1. tetragonal CeGaCu₄B₃Pt₃(221) in P4/mmm: ML-r2SCAN specific surface energy 1.49 J/m^2
2. BaIn2Te2Se2 in Cccm: ML-r2SCAN+rVV10 shear modulus μ 14.6 GPa
3. monoclinic scandium orthoniobate in P2/c, antisite niobium on the scandium sublattice: ML-r2SCAN with HSE06 band edges (remark: further charges may be stable) (0/−) CTL above the VBM 4.59 eV
4. cubic palladium in Fm-3m, dilute solid solution of technetium: ML-r2SCAN solution enthalpy referenced to the pure solute element -0.19 eV